Machine-learning estimates for real and hypothetical materials (not simulated directly)

We ran ML-r2SCAN+rVV10 with HSE06 band edges on the Bi(0001)–single-layer BiOBr interface (remark: this method failed a lab check) and found that its Schottky barrier Φn is -0.3 eV.

When La6Ti10Bi2RuPt3 (Pmm2) is calculated with ML-r2SCAN meta-GGA, the bulk modulus K is 79 GPa.